Task: estimate the ML model of a learned potential result for a-Se₀.₄₈Ge₀.₃₅As₀.₁₇.
Answer: dens. 4.47 g/cc

Q: What does an ML model of a learned potential give for a-S₀.₅₃Se₀.₃₄Sb₀.₁₃?
A: The dens. is 3.40 g/cc.

Task: estimate the ML model of a learned potential result for a-Mg₀.₄₄La₀.₄₃Te₀.₁₃O₁.₃₄.
Answer: dens. 5.01 g/cc

Q: What does an ML model of a learned potential give for a-Te₀.₆₅Mg₀.₃₅O₁.₆₅?
A: The dens. is 4.36 g/cc.

Task: estimate the ML model of a learned potential result for amorphous S90Al10 oxynitride with 26% N.
Answer: dens. 3.04 g/cc

Q: What does an ML model of a learned potential give for a-Se₀.₃₉Te₀.₃₃Si₀.₂₁Sb₀.₀₇?
A: The dens. is 4.14 g/cc.

Q: What does an ML model of a learned potential give for amorphous Ge7Si10Se83?
A: The dens. is 3.73 g/cc.

Q: What does an ML model of a learned potential give for amorphous gallium yttrium scandium oxynitride (Sc/(Ga+Y+Sc) = 0.07, Y/(Ga+Y+Sc) = 0.06, N/(N+O) = 0.31)?
A: The dens. is 4.45 g/cc.